Learned estimates of DFT results for materials that may not exist (not calculations):

ML-r²SCAN gives a dilute Ta solute in Au [Fm-3m] a heat of solution with respect to the pure elemental solute of 0.4 eV.